Properties predicted by machine learning for known or invented materials (not calculations):

With ML-DFT (r2SCAN), we obtain for paired Mo-on-Zr and Zr-on-Mo antisites in MoZr2N (#194) (charge: 0) an antisite pair formation energy (nearby sites) of 1.85 eV. With ML-DFT (r2SCAN), we obtain for Mn and Co on each other's sites in MnCoSb2 (P-3m1) (charge: 0) an antisite pair formation energy (nearby sites) of 1.02 eV. With ML-r2SCAN+rVV10, we obtain for paired Sc-on-Sn and Sn-on-Sc antisites in SnScTe2 (#160) (charge: 0) an antisite pair formation energy (nearby sites) of 0.91 eV. Calculations on paired Ca-on-Mo and Mo-on-Ca antisites in MoCa3O6 (#14) (charge: 0) with ML-DFT (r2SCAN) yield an antisite pair formation energy (nearby sites) of 3.77 eV. With ML-DFT (r2SCAN), we obtain for paired Ge-on-Te and Te-on-Ge antisites in SrGeTeO6 (#163) (charge: 0) an antisite pair formation energy (nearby sites) of 1.53 eV. Calculations on Al and Sc on each other's sites in Sc4Al2N (I4/mmm) (charge: 0) with ML-DFT (r2SCAN) yield an antisite pair formation energy (nearby sites) of 2.18 eV. With ML-DFT (r2SCAN), we obtain for paired Ti-on-Nb and Nb-on-Ti antisites in NbTi12N7 (#146) (charge: 0) an antisite pair formation energy (nearby sites) of -0.19 eV. Calculations on paired Co-on-Te and Te-on-Co antisites in Nb3CoTe8 (#187) (charge: 0) with ML-DFT (r2SCAN) yield an antisite pair formation energy (nearby sites) of 3.17 eV. Calculations on paired Ag-on-Ga and Ga-on-Ag antisites in GaAgSeS (#9) (charge: 0) with ML-r2SCAN+rVV10 yield an antisite pair formation energy (nearby sites) of 1.61 eV. With ML-DFT (r2SCAN), we obtain for paired Mg-on-Sr and Sr-on-Mg antisites in MgSrGe (#62) (charge: 0) an antisite pair formation energy (nearby sites) of 1.68 eV. Calculations on paired Be-on-Si and Si-on-Be antisites in Be2Co3Si (#164) (charge: 0) with ML-DFT (r2SCAN) yield an antisite pair formation energy (nearby sites) of 0.79 eV. With ML-r2SCAN+U, we obtain for Pd and W on each other's sites in Sr2PdWO6 (P-1) (charge: 0) an antisite pair formation energy (nearby sites) of 3.07 eV.